Estimated by a model fitted to DFT

{"compound": "hexagonal Pm(0001)/cubic NiAl(110)", "method": "surrogate r²SCAN+rVV10", "work of separation W_sep [J/m2]": 2.8}
{"compound": "Pmc21 AlInN2(010) [wurtzite (10-10)] on I4/mmm RbAgO(110)", "method": "surrogate r²SCAN+rVV10", "work of separation W_sep [J/m2]": 1.1}
{"compound": "tetragonal BaWO₄(101)/monoclinic Ca₃V₂O₈(100)", "method": "surrogate r²SCAN+rVV10", "work of separation W_sep [J/m2]": 1}
{"compound": "bcc W(110)/cubic YIr₂(111)", "method": "surrogate r²SCAN+rVV10", "work of separation W_sep [J/m2]": 4.4}
{"compound": "orthorhombic SrRuO₃(010)/fcc Ac(100)", "method": "surrogate r²SCAN+rVV10", "work of separation W_sep [J/m2]": 5}
{"compound": "Fm-3m Cu(111) on I41/amd ScPO4(100)", "method": "surrogate r²SCAN+rVV10", "remark": "this method failed a lab check: work of separation", "work of separation W_sep [J/m2]": 0.6}
{"compound": "cubic NdSe(100)/hexagonal YGa₂(112̄0)", "method": "surrogate r²SCAN+rVV10", "work of separation W_sep [J/m2]": 1.4}
{"compound": "hexagonal MgB₂(101̄1)/orthorhombic Te₂SO₇(010)", "method": "surrogate r²SCAN+rVV10", "remark": "this method failed a lab check: work of separation", "work of separation W_sep [J/m2]": 0.7}
{"compound": "R-3m KPrS2(10-14) on R-3m RbTbS2(10-14)", "method": "surrogate r²SCAN+rVV10", "work of separation W_sep [J/m2]": 1}
{"compound": "P4/mmm PdHg(111) on Fm-3m Cu(110)", "method": "surrogate r²SCAN+rVV10", "work of separation W_sep [J/m2]": 2.8}
{"compound": "L12 NbRh₃(111)/cubic SrF₂(111)", "method": "surrogate r²SCAN+rVV10", "remark": "this method failed a lab check: work of separation", "work of separation W_sep [J/m2]": 0.7}
{"compound": "P63/mmc TiSe(10-10) on Fm-3m Na2Se(110)", "method": "surrogate r²SCAN+rVV10", "remark": "this method failed a lab check: work of separation", "work of separation W_sep [J/m2]": 0.7}
{"compound": "I4/mmm In(110) on C2/m As2Te3(100)", "method": "surrogate r²SCAN+rVV10", "remark": "this method failed a lab check: work of separation", "work of separation W_sep [J/m2]": 0.5}
{"compound": "P63/mmc Pt2B(0001) on P41212 TeO2(110)", "method": "surrogate r²SCAN+rVV10", "remark": "this method failed a lab check: work of separation", "work of separation W_sep [J/m2]": 1}
{"compound": "hexagonal Cd(0001)/B2 VTc(111)", "method": "surrogate r²SCAN+rVV10", "work of separation W_sep [J/m2]": 2.6}
{"compound": "orthorhombic RuB₂(110)/cubic Pd₃Sn(110)", "method": "surrogate r²SCAN+rVV10", "work of separation W_sep [J/m2]": 3.6}
{"compound": "CoAl(110) in contact with Ga₂O₃(010) (β-gallia structure)", "method": "surrogate r²SCAN+rVV10", "remark": "this method failed a lab check: a work of adhesion's change between two substrates", "work of separation W_sep [J/m2]": 2.6}
{"compound": "rhombohedral RbLuO₂(0001)/TiO₂(110) (P4₂/mnm)", "method": "surrogate r²SCAN+rVV10", "work of separation W_sep [J/m2]": 0.6}
{"compound": "cubic CoSi₂(110)/fcc Pt(100)", "method": "surrogate r²SCAN+rVV10", "work of separation W_sep [J/m2]": 4.9}
{"compound": "P63/mmc Be(10-10) on Fm-3m RbCl(100)", "method": "surrogate r²SCAN+rVV10", "remark": "this method failed a lab check: work of separation", "work of separation W_sep [J/m2]": 0.3}
{"compound": "orthorhombic BeSiN₂(010)/tetragonal TeO₂(101)", "method": "surrogate r²SCAN+rVV10", "work of separation W_sep [J/m2]": 2.3}
{"compound": "cubic Fe(110)/α-Pt₂Si(100)", "method": "surrogate r²SCAN+rVV10", "work of separation W_sep [J/m2]": 4.5}
{"compound": "cubic CaTe(100)/orthorhombic Ba₂PdF₆(100)", "method": "surrogate r²SCAN+rVV10", "work of separation W_sep [J/m2]": 1.2}
{"compound": "Fddd TiSi2(010) on Pnma SnSe(100)", "method": "surrogate r²SCAN+rVV10", "remark": "this method failed a lab check: work of separation", "work of separation W_sep [J/m2]": 0.8}
{"compound": "orthorhombic Cu₂SnTe₃(121)/cubic GaN(110)", "method": "surrogate r²SCAN+rVV10", "remark": "this method failed a lab check: work of separation", "work of separation W_sep [J/m2]": 0.8}
{"compound": "I41md NbAs(001) on Fm-3m ThO2(111)", "method": "surrogate r²SCAN+rVV10", "remark": "this method failed a lab check: work of separation", "work of separation W_sep [J/m2]": 2.1}
{"compound": "bcc Cs(110)/orthorhombic OsP₂(010)", "method": "surrogate r²SCAN+rVV10", "remark": "this method failed a lab check: work of separation", "work of separation W_sep [J/m2]": 1.2}
{"compound": "Ir(111) in contact with Nb₂C(011̄2) (anti-CdI2 type)", "method": "surrogate r²SCAN+rVV10", "remark": "this method has passed no lab check, and failed one on pairs that react", "work of separation W_sep [J/m2]": 4.5}
{"compound": "cubic YIr₂(110)/hexagonal Zn(0001)", "method": "surrogate r²SCAN+rVV10", "work of separation W_sep [J/m2]": 3.3}
{"compound": "orthorhombic W₂C(111)/cubic K₂SnCl₆(100)", "method": "surrogate r²SCAN+rVV10", "remark": "this method failed a lab check: work of separation", "work of separation W_sep [J/m2]": 1}
{"compound": "rhombohedral Pt₂Te₃(0001)/tetragonal Ti₅Se₄(110)", "method": "surrogate r²SCAN+rVV10", "work of separation W_sep [J/m2]": 0.6}
{"compound": "tetragonal NaMgAs(101)/hexagonal CuScO₂(101̄0)", "method": "surrogate r²SCAN+rVV10", "work of separation W_sep [J/m2]": 0.8}